Calculated results with some random noise added

monoclinic HfO2 (space group P21/c), interstitial H beside N substituting for O | approximate HSE06 (remark: the host may rearrange around N_O–H_i(+5); N_O–H_i(+5) may not be converged) | reaction energy gain for N_O(+4) + H_i(+1) → N_O–H_i(+5) -0.46 eV
wurtzite GaN, nearest-neighbour pair of Ge on the Ga sublattice and the N interstitial | approximate HSE06 | complex binding energy, Ge_Ga(+1) + N_i(0) → Ge_Ga–N_i(+1) 0.15 eV
4H-SiC (space group P63mc), 1NN complex of the O interstitial with the Sc_Si substitutional defect | approximate HSE06 | binding energy (positive if they attract) (Sc_Si(-1) + O_i(0) → Sc_Si–O_i(-1)) 0.75 eV